These notes report only estimates from a machine-learned model of what the named methods would give, not calculations or measurements. Some random noise has been added.

In this work, the trapping energy (energy released when the neutral cluster binds one more neutral interstitial) for one Na atom in an interstitial position attached to the vacancy-dopant cluster NV in α-Ge at the ML-predicted HSE06 level is 2.4 eV.
We consider the As2V complex in diamond-cubic Ge (No. 227) after capturing an interstitial W atom, for which the ML-predicted HSE06 incremental binding energy (separate cluster and interstitial minus the combined complex, all neutral) is 2.72 eV.
With ML-predicted HSE06, the binding energy for neutral defects (positive if bound) for a defect pair of N replacing Se and a Mn interstitial defect in SeZn is about 3.1 eV.
With ML-predicted r2SCAN, the best-site segregation energy (interface minus semiconductor interior) for one Sc atom in an interstitial position at the interface between TaRu (relaxed from COD 1523017) and Si(111) (remark: an idealized interface) is -3.19 eV.
With exchange and correlation described by ML-predicted r2SCAN+rVV10, the work of separation after relaxation for the Pt₃Sn(111)-on-litharge-structured PbO(001) interface carrying a sheet density of 1.1e15 S atoms per cm² (remark: this method failed a lab check: a work of adhesion's change between two substrates) is 0.6 J/m².
For an extra S atom on the monolayer paired with one Se atom in place of a host Mo atom at nearest-neighbour distance in 1L-MoTe₂, the neutral complex binding energy expected from ML-predicted HSE06 is 1.6 eV.
Note that the ML-predicted r2SCAN solute segregation energy (energy with the dopant at its preferred interface site less that with it in the semiconductor) for Sn occupying one Ge site at the boundary between Ge(110) and a film of MoSi₂ (remark: an idealized interface) is about -0.47 eV.
Entry for the Sn(100)/scheelite-structured HfGeO₄(001) interface after the addition of 4.3e14 B atoms per square centimetre (remark: this method failed a lab check: a work of adhesion's change between two substrates): ML-predicted r2SCAN+rVV10 relaxed work of separation = 0.72 J/m².
ML-predicted HSE06 | vanadium on the gallium site neighboring platinum on the gallium site in GaP | Eb (isolated defects minus complex) for neutral defects | 0.8 eV
ML-predicted r2SCAN puts the segregation energy (best interface site versus semiconductor bulk, negative values favour pile-up) for In occupying one Si site at the Si(111) face beneath a layer of Al (fcc) (remark: an idealized interface) at -1.00 eV.
